Values estimated by a neural network (not first-principles results).

crystal, space group, case, functional, result
C20H22N2O, P1, at 300 K, ML-r2SCAN+rVV10, phonon thermal conductivity of the isotopically pure crystal 1.6 W/(m K)
CaMgSbF, P21/c, at 300 K, ML-r2SCAN, phonon thermal conductivity of the isotopically pure crystal 1.8 W/(m K)
Sn3P4, Pnma, temperature: 300, ML-r2SCAN, "κL (avg., isotopically pure, 300 K, r2SCAN-BTE) 12 W/(m K)"
Tl2Sr(SeO4)2, R-3m, calculated at 300 K, ML-r2SCAN, phonon thermal conductivity of the isotopically pure crystal 0.6 W/(m K)
BaPt(VO4)2, C2/m, at 300 K, ML-r2SCAN, phonon thermal conductivity of the isotopically pure crystal 2.0 W/(m K)
VRuO4, I41md, calculated at 300 K, ML-r2SCAN+U, phonon thermal conductivity of the isotopically pure crystal 13 W/(m K)
La2Te4O11, C2/c, calculated at 300 K, ML-r2SCAN, phonon thermal conductivity of the isotopically pure crystal 1.7 W/(m K)
Al6ZnIn2Sb10, P-1, -, ML-r2SCAN, "κL (avg., isotopically pure, 300 K, r2SCAN-BTE) 9 W/(m K)"